| formula | theory | density [g/cm³] |
|---|---|---|
| a-SiTaMgOxNy (Si:Ta:Mg = 43:31:26, O:N = 92:8) | an ML model of a learned potential | 4.43 |
| amorphous As25Ge7Se68 | an ML model of a learned potential | 4.14 |